Estimates for ideal, clean interfaces

With ML-r2SCAN+rVV10, we obtain for tetragonal Cu2ZnGeS4(103) with an ε-Ni3N(11-21) overlayer (remark: this method failed a lab check: work of separation) a work of separation of 1.72 J/m².

With ML-r2SCAN+rVV10, we obtain for P63/mmc C(0001) on R-3m NaHF2(11-20) (remark: this method failed a lab check: work of separation) a work of separation of 0.23 J/m².

With ML-r2SCAN+rVV10, we obtain for full-Heusler Co2FeAl(111) with a cubic V3Si(100) overlayer a work of separation of 4.96 J/m².

With ML-r2SCAN+rVV10, we obtain for cubic LuPd(100) with an orthorhombic Zr3AlN(021) overlayer a work of separation of 3.45 J/m².

With ML-r2SCAN+rVV10, we obtain for tetragonal CdZnTe2(100) [zincblende (110)] with a hexagonal Ti2AlC(0001) overlayer (remark: this method failed a lab check: work of separation) a work of separation of 2.37 J/m².

With ML-r2SCAN+rVV10, we obtain for orthorhombic ScGe(111) with a L12 VRh3(100) overlayer a work of separation of 3.86 J/m².

With ML-r2SCAN+rVV10, we obtain for Pbcn Rh2O3(001) on P-4m2 AlInAs2(100) [zincblende (110)] a work of separation of 2.23 J/m².

Calculations on cubic BaMoO3(100) with a rhombohedral Pd20Te7(01-12) overlayer with ML-r2SCAN+rVV10 yield a work of separation of 1.49 J/m².

Calculations on P-3m1 Ti2O(10-10) on P63/mcm Zr5Si3(10-11) with ML-r2SCAN+rVV10 yield a work of separation of 3.96 J/m².

Calculations on hexagonal Ti3Se4(10-10) with a hexagonal Ru(0001) overlayer with ML-r2SCAN+rVV10 yield a work of separation of 2.26 J/m².

With ML-r2SCAN+rVV10, we obtain for P63/mcm Sc5Ge3(0001) on P63/m AcCl3(10-10) (remark: this method failed a lab check: work of separation) a work of separation of 0.83 J/m².

With ML-r2SCAN+rVV10, we obtain for F-43m CdS(110) on P-4m2 AlInAs2(100) [zincblende (110)] a work of separation of 1.58 J/m².

Calculations on cubic CdF2(111) with a hexagonal NbN(10-11) overlayer with ML-r2SCAN+rVV10 (remark: this method failed a lab check: work of separation) yield a work of separation of 2.27 J/m².

With ML-r2SCAN+rVV10, we obtain for I4/mcm Cr5B3(101) on Pm-3m KMgF3(100) (remark: this method failed a lab check: work of separation) a work of separation of 0.9 J/m².

Calculations on CsCl-type TiTc(110) with a hexagonal Mg(0001) overlayer with ML-r2SCAN+rVV10 yield a work of separation of 2.6 J/m².

With ML-r2SCAN+rVV10, we obtain for cubic Ti2C(100) with a monoclinic Pt6Si5(001) overlayer a work of separation of 3.49 J/m².